{"formula": "Ge–As–Te–Se glass (24 at.% Ge, 13 at.% As, 29 at.% Te and 34 at.% Se)", "xc": "ML-r²SCAN+D3", "remark": "a learned potential made the glass", "formation energy [eV/atom]": -0.03}
{"formula": "RbTbSe2(0001) on top of ScPdSb(110)", "xc": "ML-r²SCAN+rVV10 with HSE06 band edges", "remark": "4f levels left out", "valence offset (film less substrate) [eV]": -0.15}